Estimated by a model fitted to DFT

Formula  Theory  Remark  Ideal work of separation [J/m2]
Sb2Te(0001)/Au(100) junction  ML-r²SCAN+rVV10  -  1.24
Fe(100)/Pt2B(0001) junction  ML-r²SCAN+rVV10  -  3.69
Mo(110)/Mo3Ga(111) junction  ML-r²SCAN+rVV10  -  4.81
NbAs(001)/LaPt2(100) junction  ML-r²SCAN+rVV10  -  3.28
LiO(11-20)/cubic PbTiO3(100) junction  ML-r²SCAN+rVV10  -  1.52
PdCoO2(0001)/LaS(100) junction  ML-r²SCAN+rVV10  -  4.41
TiAlN2(001) [rock salt (100)]/monoclinic Al2O3(100) junction  ML-r²SCAN+rVV10  this method failed a lab check: work of separation  2.86
Co2AlSi2(01-11)/Ba2PbO4(001) junction  ML-r²SCAN+rVV10  this method failed a lab check: work of separation  1.46
P63/mmc Ti2GaC(0001) on Im-3m Cs(100)  ML-r²SCAN+rVV10  -  0.8
BaNb4O6(001)/BaO2(110) junction  ML-r²SCAN+rVV10  this method failed a lab check: work of separation  1.59
InBi(102)/Ca2Ge(001) junction  ML-r²SCAN+rVV10  this method failed a lab check: work of separation  1.07
Ag(100)/BiSe2(100) junction  ML-r²SCAN+rVV10  this method failed a lab check: work of separation  1.18
Ag(111)/InBr(010) junction  ML-r²SCAN+rVV10  this method failed a lab check: work of separation  0.68
LuVO4(100)/cubic GeTe(111) junction  ML-r²SCAN+rVV10  -  0.38
Ta(110) on Mo-ended SrMoO3(001) (cubic perovskite structure)  ML-r²SCAN+rVV10  this method has passed no lab check, and failed one on pairs that react  3.68
ZrRh3(111)/MgNb2O6(100) junction  ML-r²SCAN+rVV10  this method failed a lab check: work of separation  1.68
Mo2C(010)/Na2S(111) junction  ML-r²SCAN+rVV10  this method failed a lab check: work of separation  0.99
IrSi(011)/Ag(001) interface  ML-r²SCAN+rVV10  this method has passed no lab check, and failed one on pairs that react  2.28
CoGe2(110)/FeSe2(101) junction  ML-r²SCAN+rVV10  this method failed a lab check: work of separation  1.83
P4/mmm CuAu(101) on P-421c Pd4Se(100)  ML-r²SCAN+rVV10  -  2.99
MoN(11-20)/PtF4(100) junction  ML-r²SCAN+rVV10  this method failed a lab check: work of separation  3.67
P6/mmm ScB2(11-20) on P63/mcm Nb5N6(0001)  ML-r²SCAN+rVV10  -  2.52
InP(111)A/Ac2O3(0001) junction  ML-r²SCAN+rVV10  -  1.2
Pm-3m LiTl(110) on P-4m2 AlGaAs2(112) [zincblende (110)]  ML-r²SCAN+rVV10  this method failed a lab check: work of separation  0.95